# Output of a DFT surrogate for known or invented materials

P63/mmc Mg(0001) on P213 ZrOS(100) / ML-r2SCAN+rVV10 with HSE06 band edges (remark: this method failed a lab check) / hole barrier: 2.84 eV
P6/mmm LaGa2(0001) on P4mm BaTiO3(110) / ML-r2SCAN+rVV10 with HSE06 band edges (remark: this method failed a lab check) / hole barrier: 3.34 eV
titanium nitride (100) (Fm-3m) deposited on silicon triboride (100) (Imma) / ML-r2SCAN+rVV10 with HSE06 band edges (remark: this method failed a lab check) / hole barrier: 1.09 eV
CuMnAs(001) (P4/nmm) deposited on bismuth telluride (0001) (R-3m) / ML-r2SCAN+rVV10 with HSE06 band edges (remark: this method failed a lab check) / hole barrier: 0.97 eV
Co2FeGa(111) (Fm-3m) deposited on silver cobalt oxide (0001) (P63/mmc) / ML-r2SCAN+rVV10 with HSE06 band edges (remark: this method failed a lab check) / hole barrier: 1.47 eV
titanium carbide (100) (Fm-3m) deposited on Ca3Ti2O7(100) (Cmc21) / ML-r2SCAN+rVV10 with HSE06 band edges (remark: this method failed a lab check) / hole barrier: 3.13 eV
Pm-3m LaMg(111) on I4mm Pb2ZrTiO6(110) [perovskite (100)] / ML-r2SCAN+rVV10 with HSE06 band edges (remark: this method failed a lab check) / hole barrier: 3.17 eV
MgCu2(111) (Fd-3m) deposited on cadmium sulfide (10-10) (P63mc) / ML-r2SCAN+rVV10 with HSE06 band edges (remark: this method failed a lab check) / hole barrier: 2.01 eV
P-6m2 MoP(10-11) on I4/mcm BaTe2(112) / ML-r2SCAN+rVV10 with HSE06 band edges (remark: this method failed a lab check) / hole barrier: 0.33 eV
P21/m Pt6Si5(001) on P-3m1 TiS2(0001) / ML-r2SCAN+rVV10 with HSE06 band edges (remark: this method failed a lab check) / hole barrier: 0.38 eV
iron palladium (101) (P4/mmm) deposited on cadmium germanium arsenide (110) (I-42d) / ML-r2SCAN+rVV10 with HSE06 band edges (remark: this method failed a lab check) / hole barrier: 0.59 eV
Fm-3m TiN(100) on F-43m TiPtSn(100) / ML-r2SCAN+rVV10 with HSE06 band edges (remark: this method failed a lab check) / hole barrier: 0.49 eV
Fm-3m ScAs(100) on R-3c Cr2O3(0001) / ML-r2SCAN+rVV10 with HSE06 band edges (remark: this method failed a lab check) / hole barrier: 2.79 eV
I41/amd YSi2(101) on Cmc21 Ca3Ti2O7(100) / ML-r2SCAN+rVV10 with HSE06 band edges (remark: this method failed a lab check) / hole barrier: 3.80 eV
Ni3Sn4(001) (C2/m) deposited on molybdenum ditelluride (0001) (P63/mmc), coincidence cell 2 / ML-r2SCAN+rVV10 with HSE06 band edges (remark: this method failed a lab check) / hole barrier: 0.81 eV
Ti5Al2C3(0001) (R-3m) deposited on bismuth sulfide (100) (Pnma) / ML-r2SCAN+rVV10 with HSE06 band edges (remark: this method failed a lab check) / hole barrier: 1.45 eV
FeCo(110) (Pm-3m) deposited on lanthanum aluminate (110) (Pm-3m) / ML-r2SCAN+rVV10 with HSE06 band edges (remark: this method failed a lab check) / hole barrier: 3.89 eV
P-6m2 WN(0001) on P63/mmc MoSe2(0001) / ML-r2SCAN+rVV10 with HSE06 band edges (remark: this method failed a lab check) / hole barrier: 0.75 eV
aluminum(111) (Fm-3m) deposited on lithium fluoride (100) (Fm-3m) / ML-r2SCAN+rVV10 with HSE06 band edges (remark: this method failed a lab check) / hole barrier: 6.64 eV
Pm-3m NiAl(111) on P63/mmc BN(0001) / ML-r2SCAN+rVV10 with HSE06 band edges (remark: this method failed a lab check) / hole barrier: 3.25 eV
Fd-3m LaRu2(111) on C2/c ZrMo2O8(001) / ML-r2SCAN+rVV10 with HSE06 band edges (remark: this method failed a lab check) / hole barrier: 3.86 eV
Ag3Sn(100) (Pmmn) deposited on indium nitride (10-10) (P63mc) / ML-r2SCAN+rVV10 with HSE06 band edges (remark: this method failed a lab check) / hole barrier: 1.34 eV
TiGa3(001) (I4/mmm) deposited on diphosphorus trisulfide (010) (P21/c) / ML-r2SCAN+rVV10 with HSE06 band edges (remark: this method failed a lab check) / hole barrier: 1.66 eV
ScRh3(110) (Pm-3m) deposited on silicon carbide (110) (F-43m) / ML-r2SCAN+rVV10 with HSE06 band edges (remark: this method failed a lab check) / hole barrier: 1.47 eV
I41md TaP(001) on Pm-3m KNiF3(100) / ML-r2SCAN+rVV10 with HSE06 band edges (remark: this method failed a lab check) / hole barrier: 3.93 eV
cobalt(10-11) (P63/mmc) deposited on calcium sulfide (100) (Fm-3m) / ML-r2SCAN+rVV10 with HSE06 band edges (remark: this method failed a lab check) / hole barrier: 2.59 eV
ZrIr3(111) (Pm-3m) deposited on Si3Ge(112) (P-4m2) [diamond structure (110)] / ML-r2SCAN+rVV10 with HSE06 band edges (remark: this method failed a lab check) / hole barrier: 0.42 eV
silver(100) (Fm-3m) deposited on indium antimonide (100) (F-43m) / ML-r2SCAN+rVV10 with HSE06 band edges (remark: this method failed a lab check) / hole barrier: 0.15 eV
titanium ditelluride (0001) (P-3m1) deposited on gallium arsenate (0001) (P3121), coincidence cell 3 / ML-r2SCAN+rVV10 with HSE06 band edges (remark: this method failed a lab check) / hole barrier: 3.59 eV
P42/mnm IrO2(100) on C2/c Nb2O5(100) / ML-r2SCAN+rVV10 with HSE06 band edges (remark: this method failed a lab check) / hole barrier: 2.70 eV
Pd3B(010) (Pnma) deposited on silica(01-11) (P3221) / ML-r2SCAN+rVV10 with HSE06 band edges (remark: this method failed a lab check) / hole barrier: 4.20 eV
calcium(100) (Fm-3m) deposited on zinc sulfide (100) (F-43m) / ML-r2SCAN+rVV10 with HSE06 band edges (remark: this method failed a lab check) / hole barrier: 2.36 eV